Estimated by a model fitted to DFT

* litharge-type SnO, P on O's site next to S on O's site: surrogate HSE06 binding energy (positive if they attract) (between neutral defects) 0.35 eV